Output of a DFT surrogate for possibly hypothetical materials (not simulated directly).

When LiK(SH)2 (space group I4/m) is calculated with ML-r²SCAN shifted to the HSE06 gap, the lowest photon energy with direct absorption coefficient α$_{dir}$ ≥ 10 μm⁻¹ is 5.62 eV.
We ran ML-r²SCAN shifted to the HSE06 gap with spin–orbit coupling on monoclinic I$_{2}$N$_{2}$Pb (space group No. 12) and found that its lowest photon energy with direct absorption coefficient α$_{dir}$ ≥ 10 μm⁻¹ is 3.09 eV.
We ran ML-r²SCAN+rVV10 shifted to the HSE06 gap on tetragonal AgInMn$_{2}$Se$_{4}$ (space group No. 121) and found that its lowest photon energy with direct absorption coefficient α$_{dir}$ ≥ 10 μm⁻¹ is 2.87 eV.
We ran ML-r²SCAN shifted to the HSE06 gap on FrTiCuHgTe3S4 (space group P2/m) and found that its lowest photon energy with direct absorption coefficient α$_{dir}$ ≥ 10 μm⁻¹ is 1.64 eV.
When triclinic C$_{16}$H$_{13}$Br$_{4}$N (space group No. 2) is calculated with ML-r²SCAN+rVV10 shifted to the HSE06 gap, the lowest photon energy with direct absorption coefficient α$_{dir}$ ≥ 10 μm⁻¹ is 3.99 eV.
We ran ML-r²SCAN+rVV10 shifted to the HSE06 gap on triclinic C$_{11}$H$_{8}$N$_{4}$ (space group No. 2) and found that its lowest photon energy with direct absorption coefficient α$_{dir}$ ≥ 10 μm⁻¹ is 3.75 eV.
When orthorhombic Br$_{3}$ClZn$_{2}$ (space group No. 25) is calculated with ML-r²SCAN+rVV10 shifted to the HSE06 gap, the lowest photon energy with direct absorption coefficient α$_{dir}$ ≥ 10 μm⁻¹ is 5.47 eV.
We ran ML-r²SCAN shifted to the HSE06 gap on monoclinic Na$_{18}$O$_{15}$Sn$_{2}$Zn$_{2}$ (space group No. 5) and found that its lowest photon energy with direct absorption coefficient α$_{dir}$ ≥ 10 μm⁻¹ is 4.16 eV.
When cubic Cl$_{24}$F$_{32}$N$_{8}$Sn$_{3}$Zr (space group No. 225) is calculated with ML-r²SCAN+rVV10 shifted to the HSE06 gap, the lowest photon energy with direct absorption coefficient α$_{dir}$ ≥ 10 μm⁻¹ is 4.87 eV.
We ran ML-r²SCAN+rVV10 shifted to the HSE06 gap on monoclinic AgCrSrTe$_{3}$ (space group No. 11) and found that its lowest photon energy with direct absorption coefficient α$_{dir}$ ≥ 10 μm⁻¹ is 1.51 eV.
We ran ML-r²SCAN+rVV10 shifted to the HSE06 gap on tetragonal BrF$_{2}$ISr$_{2}$ (space group No. 99) and found that its lowest photon energy with direct absorption coefficient α$_{dir}$ ≥ 10 μm⁻¹ is 6.48 eV.
We ran ML-r²SCAN shifted to the HSE06 gap on monoclinic AgAsHfO$_{5}$ (space group No. 15) and found that its lowest photon energy with direct absorption coefficient α$_{dir}$ ≥ 10 μm⁻¹ is 5.78 eV.